Surrogate-model predictions

At the ML-estimated r2SCAN+rVV10 level, a cubic Al(110)/cubic HgF2(110) stack (remark: this method failed a lab check: work of separation) shows a work of separation (WoS) of 3.58 J m-2.

According to ML-estimated r2SCAN+rVV10, a tetragonal Ba2CaWO6(101)/orthorhombic ScAlN2(100) [wurtzite (11-20)] stack has a work of separation (WoS) of 1.73 J m-2.

At the ML-estimated r2SCAN+rVV10 level, P-31m SrSb2O6(10-11) on Cmc21 Y3GaO6(110) shows a work of separation (WoS) of 1.35 J m-2.

According to ML-estimated r2SCAN+rVV10, a cubic CuI(110)/monoclinic Ta2O5(100) stack has a work of separation (WoS) of 0.23 J m-2.

According to ML-estimated r2SCAN+rVV10, P6422 TaSi2(10-11) on P3121 BeF2(10-10) (remark: this method failed a lab check: work of separation) has a work of separation (WoS) of 0.68 J m-2.

At the ML-estimated r2SCAN+rVV10 level, an orthorhombic Hf3AlN(001)/tetragonal Li2CN2(101) stack (remark: this method failed a lab check: work of separation) shows a work of separation (WoS) of 1.02 J m-2.

At the ML-estimated r2SCAN+rVV10 level, a trigonal BeF2(10-10)/tetragonal Ca4As2O(101) stack shows a work of separation (WoS) of 1.18 J m-2.

At the ML-estimated r2SCAN+rVV10 level, Fm-3m Th(111) on Pnma Nb2C(201) shows a work of separation (WoS) of 3.51 J m-2.

According to ML-estimated r2SCAN+rVV10, a hexagonal Cd(10-10)/tetragonal RuO2(101) stack has a work of separation (WoS) of 1.2 J m-2.

According to ML-estimated r2SCAN+rVV10, a trigonal Ni2In3(10-10)/tetragonal Mo2N(101) stack has a work of separation (WoS) of 4.11 J m-2.

At the ML-estimated r2SCAN+rVV10 level, Pmc21 ScAlN2(110) [wurtzite (10-10)] on F-43m AgI(100) shows a work of separation (WoS) of 0.8 J m-2.

According to ML-estimated r2SCAN+rVV10, P-3m1 Pr2O2S(01-11) on R-3m Sr2NI(10-11) has a work of separation (WoS) of 0.61 J m-2.

At the ML-estimated r2SCAN+rVV10 level, a cubic Cs2PbCl6(111)/orthorhombic Cu3PSe4(010) stack shows a work of separation (WoS) of 0.32 J m-2.

At the ML-estimated r2SCAN+rVV10 level, a tetragonal SrZnF4(001)/cubic Ge(110) stack shows a work of separation (WoS) of 0.37 J m-2.

At the ML-estimated r2SCAN+rVV10 level, a TaN(10-10) (P-6m2)/tetragonal MoO2(100) stack shows a work of separation (WoS) of 0.94 J m-2.

According to ML-estimated r2SCAN+rVV10, an orthorhombic PtSi(100)/tetragonal FePd(001) stack has a work of separation (WoS) of 4.04 J m-2.